At the ML-r2SCAN level, an Ag3Al gate on a-Al2O3 (remark: a learned potential made the glass) shows an unrelaxed W_sep of 0.89 J/m2.
According to ML-r2SCAN, Ta3Ag on amorphous HfO2 with 4.5 O/nm² between them (remark: a learned potential made the glass) has an unrelaxed W_sep of 3.01 J/m2.
At the ML-r2SCAN level, a MnSi gate on a-ZrO2, interfacial oxygen 4.5 nm⁻² (remark: a learned potential made the glass) shows an unrelaxed W_sep of 2.94 J/m2.
At the ML-r2SCAN level, crystalline Hf3TaC4 on amorphous Al2O3 with 7 O/nm² between them (remark: a learned potential made the glass) shows an unrelaxed W_sep of 1.80 J/m2.
According to ML-r2SCAN, a Hf3Mn gate on a-HfSiO4 (remark: a learned potential made the glass) has an unrelaxed W_sep of 2.88 J/m2.
According to ML-r2SCAN, a Tc3Pt gate on a-HfO2 (remark: a learned potential made the glass) has an unrelaxed W_sep of 2.38 J/m2.
At the ML-r2SCAN level, a Mo3Si gate on a-Al2O3 (remark: a learned potential made the glass) shows an unrelaxed W_sep of 1.62 J/m2.
According to ML-r2SCAN, a crystalline MoV gate on a-ZrO2 (remark: a learned potential made the glass) has an unrelaxed W_sep of 3.19 J/m2.
At the ML-r2SCAN level, Re3Ir on amorphous Al2O3 (remark: a learned potential made the glass) shows an unrelaxed W_sep of 1.96 J/m2.
According to ML-r2SCAN, a crystalline CrNb gate on a-ZrO2, interfacial oxygen 2 nm⁻² (remark: a learned potential made the glass) has an unrelaxed W_sep of 3.47 J/m2.
According to ML-r2SCAN, a Pt3Sn gate on a-HfSiO4 (remark: a learned potential made the glass) has an unrelaxed W_sep of 0.56 J/m2.
According to ML-r2SCAN, a Sc3Hf gate on a-ZrO2, interfacial oxygen 4.5 nm⁻² (remark: a learned potential made the glass) has an unrelaxed W_sep of 4.56 J/m2.